Neural-network predictions (not simulated directly)

Q: What does ML-r2SCAN meta-GGA give for neodymium sesquioxide (Nd2O3) (space group P-3m1, no. 164)?
A: The highest longitudinal-optic mode frequency at the Brillouin zone centre is 579 cm⁻¹.

Task: estimate the ML-r2SCAN meta-GGA result for Sr2SiO3Br2 (space group I4/m).
Answer: highest longitudinal-optic mode frequency at the Brillouin zone centre 1013 cm⁻¹

Q: What does ML-r2SCAN meta-GGA give for Fe2VO4(PO4) (space group C2/m, no. 12)?
A: The highest longitudinal-optic mode frequency at the Brillouin zone centre is 1154 cm⁻¹.

Task: estimate the ML-r2SCAN meta-GGA result for BaZnF6 (space group R-3m, no. 166).
Answer: highest longitudinal-optic mode frequency at the Brillouin zone centre 554 cm⁻¹

Q: What does ML-r2SCAN+rVV10 give for orthorhombic cesium strontium chloride (space group Pnma, no. 62)?
A: The highest longitudinal-optic mode frequency at the Brillouin zone centre is 263 cm⁻¹.

Task: estimate the ML-r2SCAN meta-GGA result for NdSH (space group P4/nmm, no. 129).
Answer: highest longitudinal-optic mode frequency at the Brillouin zone centre 1269 cm⁻¹

Q: What does ML-r2SCAN meta-GGA give for CuAs2O6 (space group P63/mcm, no. 193)?
A: The highest longitudinal-optic mode frequency at the Brillouin zone centre is 760 cm⁻¹.

Q: What does ML-r2SCAN+rVV10 give for MgCdSeS (space group R3m, no. 160)?
A: The highest longitudinal-optic mode frequency at the Brillouin zone centre is 359 cm⁻¹.

Q: What does ML-r2SCAN meta-GGA give for Sr2AuF6 (space group Cmce, no. 64)?
A: The highest longitudinal-optic mode frequency at the Brillouin zone centre is 481 cm⁻¹.

Q: What does ML-r2SCAN+rVV10 give for Ba3CaUS6 (space group R-3c, no. 167)?
A: The highest longitudinal-optic mode frequency at the Brillouin zone centre is 316 cm⁻¹.

Task: estimate the ML-r2SCAN+rVV10 result for RaLaCuS3 (space group Pnma, no. 62).
Answer: highest longitudinal-optic mode frequency at the Brillouin zone centre 308 cm⁻¹

Task: estimate the ML-r2SCAN meta-GGA result for Nd2HfO5 (space group Pnma, no. 62).
Answer: highest longitudinal-optic mode frequency at the Brillouin zone centre 763 cm⁻¹

Task: estimate the ML-r2SCAN meta-GGA result for BaSrSb2As2O12 (space group P21, no. 4).
Answer: highest longitudinal-optic mode frequency at the Brillouin zone centre 835 cm⁻¹

Q: What does ML-r2SCAN meta-GGA give for Ba2AgF6 (space group Cmce, no. 64)?
A: The highest longitudinal-optic mode frequency at the Brillouin zone centre is 477 cm⁻¹.

Task: estimate the ML-r2SCAN+U result for Mg14CaCoO16 (space group Pmmm, no. 47).
Answer: highest longitudinal-optic mode frequency at the Brillouin zone centre 694 cm⁻¹

Q: What does ML-r2SCAN meta-GGA give for SrIr2O6 (space group P-31m, no. 162)?
A: The highest longitudinal-optic mode frequency at the Brillouin zone centre is 666 cm⁻¹.

Q: What does ML-r2SCAN+rVV10 give for tin(II) bromide iodide (SnIBr) (space group Pnma, no. 62)?
A: The highest longitudinal-optic mode frequency at the Brillouin zone centre is 175 cm⁻¹.

Task: estimate the ML-r2SCAN meta-GGA result for NiAl2Y2O7 (space group R32).
Answer: highest longitudinal-optic mode frequency at the Brillouin zone centre 883 cm⁻¹

Task: estimate the ML-r2SCAN+U result for ZnCuSnO4 (space group Imma, no. 74).
Answer: highest longitudinal-optic mode frequency at the Brillouin zone centre 645 cm⁻¹

Q: What does ML-r2SCAN+U give for KCoB4O6F3 (space group P21/c)?
A: The highest longitudinal-optic mode frequency at the Brillouin zone centre is 1487 cm⁻¹.

Q: What does ML-r2SCAN+rVV10 give for Sr3ScP3 (space group Pnma, no. 62)?
A: The highest longitudinal-optic mode frequency at the Brillouin zone centre is 361 cm⁻¹.

Task: estimate the ML-r2SCAN meta-GGA result for BaSi6ON8 (space group Imm2).
Answer: highest longitudinal-optic mode frequency at the Brillouin zone centre 1230 cm⁻¹

Task: estimate the ML-r2SCAN+rVV10 result for AlPSe4 (space group P222).
Answer: highest longitudinal-optic mode frequency at the Brillouin zone centre 474 cm⁻¹

Q: What does ML-r2SCAN+rVV10 give for Al3Cd6CoCu2Se12 (space group I-42m, no. 121)?
A: The highest longitudinal-optic mode frequency at the Brillouin zone centre is 375 cm⁻¹.

Q: What does ML-r2SCAN meta-GGA give for Gd10Te6S9 (space group C2)?
A: The highest longitudinal-optic mode frequency at the Brillouin zone centre is 307 cm⁻¹.

Q: What does ML-r2SCAN+rVV10 give for BaTe2F10 (space group C2, no. 5)?
A: The highest longitudinal-optic mode frequency at the Brillouin zone centre is 624 cm⁻¹.

Q: What does ML-r2SCAN meta-GGA give for Cu2ZnTiS4 (space group I-42m, no. 121)?
A: The highest longitudinal-optic mode frequency at the Brillouin zone centre is 429 cm⁻¹.

Q: What does ML-r2SCAN+U give for SrBi3Ga3TiO12 (space group R3, no. 146)?
A: The highest longitudinal-optic mode frequency at the Brillouin zone centre is 746 cm⁻¹.

Q: What does ML-r2SCAN+U give for Ba5Pu2O12 (space group P-1, no. 2)?
A: The highest longitudinal-optic mode frequency at the Brillouin zone centre is 737 cm⁻¹.

Task: estimate the ML-r2SCAN meta-GGA result for iron diphosphide (FeP2) (space group Pnnm, no. 58).
Answer: highest longitudinal-optic mode frequency at the Brillouin zone centre 511 cm⁻¹

Q: What does ML-r2SCAN meta-GGA give for Ti2Co2InSb (space group I-42d, no. 122)?
A: The highest longitudinal-optic mode frequency at the Brillouin zone centre is 315 cm⁻¹.

Q: What does ML-r2SCAN meta-GGA give for AgV3O9 (space group C2221, no. 20)?
A: The highest longitudinal-optic mode frequency at the Brillouin zone centre is 1062 cm⁻¹.